Task: estimate the ML-r²SCAN result for Bi and W on each other's sites in Bi6WO12 (R-3) (charge: 0).
Answer: energy cost of swapping two nearby atoms 1.39 eV

Q: What does ML-r²SCAN give for Cu<sub>2</sub>CoSnS<sub>4</sub> (P-42m)?
A: The bulk elastic modulus is 78 GPa.

Task: estimate the ML-r²SCAN result for Sm2CdGe2 (P4/mbm).
Answer: resistivity ρ at 300 K 48 μΩ-cm

Q: What does ML-r²SCAN give for amorphous Si67Sr21Ta12 oxide (remark: a learned potential made the glass)?
A: The dielectric constant κ (static) is 7.10.

Task: estimate the ML-r2SCAN+rVV10 with HSE06 band edges result for YAlO<sub>3</sub>(100) covered by RuAl(110).
Answer: Φ<sub>Bn</sub> 3.28 eV

Task: estimate the ML-r²SCAN result for Ba<sub>3</sub>SrSb<sub>2</sub>O<sub>9</sub> (P6<sub>3</sub>/mmc) (at a temperature of 300 K).
Answer: lattice thermal conductivity without isotope scattering 0.94 W/m·K

Q: What does ML-r²SCAN give for Nb<sub>12</sub>InAsB<sub>4</sub>C<sub>6</sub> (P-6)?
A: The predicted VBM–CBM gap is 0.00 eV.

Task: estimate the ML-r²SCAN result for Zr<sub>3</sub>Sc<sub>4</sub>SbPd<sub>5</sub> (P4mm).
Answer: G-modulus 39.7 GPa

Task: estimate the ML-r²SCAN result for Ca<sub>4</sub>TiSe<sub>4</sub> (P4/nmm).
Answer: bulk elastic modulus 53 GPa

Q: What does ML-r²SCAN give for Li<sub>3</sub>Bi<sub>3</sub>W<sub>2</sub>O<sub>12</sub> (Ia-3d)?
A: The m<sub>h</sub> is 2.02 m_0.

Task: estimate the ML-r2SCAN+U result for Mn<sub>15</sub>O<sub>16</sub> (Cmmm).
Answer: m<sub>h</sub> 2.97 m_0

Q: What does ML-HSE give for interstitial O in CaTi2O2(AsO4)2 (P21/c) (remark: further charges may be stable)?
A: The (+/0) level relative to the valence band maximum is 1.94 eV.